Estimated by a model fitted to DFT

compound & symmetry & case & method & result \\
\hline
GaN & - & vanadium interstitial defect complexed with a Mn-for-Ga substitution & ML-estimated HSE06 & association energy (Fermi energy at the valence band edge, energy released on pairing) -0.66 eV \\
3C-SiC & - & complex of beryllium at a silicon site and a manganese atom at an interstitial site & estimated HSE06 & binding energy for Be_Si(-1) + Mn_i(+2) → Be_Si–Mn_i(+1) 3.43 eV \\
quartz-type GeO2 & - & aluminum in place of one germanium atom paired with arsenic replacing an oxygen atom & ML-estimated HSE06 & binding energy (positive if they attract) (Al_Ge(+1) + As_O(+3) → Al_Ge–As_O(+4)) 4.17 eV \\
β-Ga2O3 & - & Ca_Ga-Co_i pair & surrogate HSE06 & neutral-state association energy 4.01 eV \\
HfZrO4 & Pc & Ti on Zr's site next to Y on Hf's site, an ordered alloy & surrogate HSE06 & complex binding energy, Ti_Zr(0) + Y_Hf(-1) → Ti_Zr–Y_Hf(-1) 0.13 eV \\
α-quartz SiO2 & P3221 & F on O's site next to Li on Si's site & ML-predicted HSE06 & pair binding energy for a Fermi level at the conduction band's bottom -0.33 eV \\
monoclinic HfO2 & P21/c & H_i interstitial beside Li substituting for Hf & surrogate HSE06 & binding energy (positive if they attract) (Fermi level at mid-gap) 1.64 eV \\
monoclinic ZrO2 & P21/c & Zn_Zr substitutional defect next to the Sc_Zr substitutional defect & estimated HSE06 & binding energy (positive if they attract) (Fermi level at the conduction band's bottom) -0.25 eV \\